Predictions of a model fitted to DFT for materials that may not exist:

Compound  Symmetry  Case  Method  Result
Cs2Ag2ThS4(001)  C2/m  -  an ML model of the study of adsorption in HSE06 (starting from r2SCAN+rVV10's structures)  HSE06-calculated oxygen adsorption energy ΔE_O 1.99 eV
BaZn5Sb2(110)  Immm  -  ML-RPBE  energy of adsorption of OH (GGA-RPBE) -0.75 eV
Hf2NiSi4SbTe(110)  Cmmm  -  an ML model of the study of adsorption in HSE06+D4 (starting from r2SCAN+rVV10's structures)  O adsorption energy (HSE06+D4) -1.17 eV
Cu2PbSe3(150)  Imm2  -  ML-r2SCAN meta-GGA  CO adsorption energy (r2SCAN) -0.62 eV
Ti2MnAl35Fe14Os3(100)  Pm  -  ML-BEEF-vdW, on RPBE's structures  E_ads(H) from BEEF-vdW -0.39 eV
GaHf3Zn2O18(100)  Pmm2  -  ML-r2SCAN meta-GGA  COOH adsorption energy (r2SCAN) -1.12 eV
tantalum digermanide (TaGe2)  Pnma  (102) slab  ML-RPBE  ΔE_N (RPBE) -0.57 eV
La2Rh3Ga  R-3m  (10-14) surface  an ML model of the study of adsorption in HSE06 (starting from r2SCAN+rVV10's structures)  HSE06-calculated oxygen adsorption energy ΔE_O -1.15 eV
Ti2TcAg(110)  Cmcm  -  ML-RPBE  ΔE_N (RPBE) -1.85 eV
Hf5FeSb3(11-22)  P63/mcm  -  an ML model of the study of adsorption in HSE06+D4 (starting from r2SCAN's structures)  O adsorption energy (HSE06+D4) -3.07 eV
trinickel boride (Ni3B)  P21/m  (20-1) slab  ML-r2SCAN meta-GGA  meta-GGA (r2SCAN) adsorption energy for *O -0.46 eV
CdLaFeSnO6(010)  Pc  -  ML-RPBE  energy of adsorption of OOH (GGA-RPBE) 3.49 eV
FrSn3FeTa3O13(102)  P21  -  an ML model of the study of adsorption in HSE06+D4 (starting from r2SCAN's structures)  HSE06-D4 adsorption energy of H2O -1.06 eV
Dy2MgC4  Ibam  (110) surface  ML-r2SCAN meta-GGA  meta-GGA (r2SCAN) adsorption energy for *H -0.69 eV
Ho2Mn2Fe2Si2BC(010)  C2/m  -  ML-r2SCAN meta-GGA  meta-GGA (r2SCAN) adsorption energy for *H -0.89 eV
SrRhGe(001)  P4/nmm  -  ML-r2SCAN meta-GGA  CH3 adsorption energy (r2SCAN) 0.49 eV
Nb3Al2P(110)  P4132  -  ML-BEEF-vdW, on RPBE's structures  E_ads(O) from BEEF-vdW -2.03 eV
Y5PS5(110)  C2/m  -  ML-RPBE  ΔE_H (RPBE) 0.28 eV
MgNbPt2  P4/mmm  (113) surface  ML-RPBE  ΔE_O (RPBE) -1.67 eV
Ga7AlAs8(110)  F-43m  -  an ML model of the study of adsorption in HSE06+D4 (starting from r2SCAN's structures)  F adsorption energy (HSE06+D4) -0.48 eV
LaCu7O12  Im-3  (100) surface  ML-r2SCAN meta-GGA  meta-GGA (r2SCAN) adsorption energy for *Cl -0.22 eV
rhodium diselenide (RhSe2)  Pa-3  (100) slab  ML-r2SCAN meta-GGA  meta-GGA (r2SCAN) adsorption energy for *H -0.17 eV
BaAuBi  P63/mmc  (11-28) surface  an ML model of the study of adsorption in HSE06+D4 (starting from r2SCAN+rVV10's structures)  H adsorption energy (HSE06+D4) -0.10 eV
CaPt5As(102)  P4/mmm  -  ML-r2SCAN meta-GGA  meta-GGA (r2SCAN) adsorption energy for *H -0.90 eV
SrRu2Ca2(100)  I4/mmm  -  ML-BEEF-vdW, on RPBE's structures  E_ads of CO (BEEF-vdW) -1.78 eV
FeIrB  Fmmm  (131) surface  an ML model of the study of adsorption in HSE06 (starting from r2SCAN's structures)  HSE06 adsorption energy of OH -0.52 eV
PtTi4Te8(11-20)  P-3m1  -  ML-RPBE  ΔE_O (RPBE) -0.78 eV
FeGaGe2  C2/m  (311) surface  ML-RPBE  energy of adsorption of OH (GGA-RPBE) -0.29 eV
Ir2SnO6(110)  P42/mnm  -  ML-RPBE  ΔE_H (RPBE) -1.55 eV
SmCoLi4(010)  Cmcm  -  ML-RPBE  ΔE_H (RPBE) -0.50 eV
Ba2SiS4  Fd-3m  (111) surface  ML-RPBE  energy of adsorption of OH (GGA-RPBE) 0.46 eV
Ca3Pd8Ag(11-20)  R3m  -  ML-RPBE  ΔE_Cl (RPBE) -1.84 eV